Compound & Space group & System & Theory & Remark & Result \\
\hline
amorphous Ge₂₅As₂₆S₄₉ & - & - & ML-HSE06 & a learned potential made the glass & predicted band gap excluding tail states 2.36 eV \\
Ga3PoSe3 & R-3 & at 300 K & ML-r²SCAN+rVV10 & - & isotopically pure lattice thermal conductivity 2.82 W m-1 K-1 \\
amorphous Ge₆₃C₃₇ (density 2.266 g/cm³) & - & - & ML-r²SCAN+rVV10 & a learned potential made the glass & Young modulus 126 GPa \\
ML HfSe₂ in contact with Ti₃C₂Cl₂ & - & - & ML-r²SCAN+rVV10 & - & energy per unit area to separate the interface into unrelaxed slabs 0.24 J/m^2 \\
K₂S & Pn-3m & - & ML-r2SCAN & - & electron effective mass 0.37 m_0 \\
GaSiGe₂As₃ & P1 & missing As atom & ML-DD-RSH-CAM & further charges may be stable & (0/-1) charge transition level above the VBM 0.37 eV \\
monolayer HfSe2 on ZrSiS & - & - & ML-r²SCAN+rVV10 & - & energy per unit area to separate the interface into unrelaxed slabs 0.27 J/m^2 \\
Ba₃₅HgO₃₆ & P3m1 & - & ML-HSE06 & - & predicted bandgap 3.22 eV \\
HgGdAsO & P6₃mc & - & ML-r2SCAN & - & ion-clamped dielectric constant 11.6 \\
La-terminated La₂SiO₅(010)/Pt₃Sn(111) interface & - & - & ML-r²SCAN+rVV10 with HSE06 band edges & - & barrier height Φ_Bn 3.12 eV \\
CuReF₅ & P3 & - & ML-r²SCAN+U & - & heat of formation -2.01 eV atom⁻¹ \\
Mg₀.₅₆₂₅Cd₀.₄₃₇₅S/Si heterostructure grown on Si(110) & - & - & ML-HSE06+SOC & this method failed a lab check & CBO (Si − Cd₀.₄₃₇₅Mg₀.₅₆₂₅S) -0.04 eV \\